formula  method  free energy of segregation to grain boundaries [eV]
N impurity in Cu at T = 900 K  ML-DFT (r2SCAN)  -0.56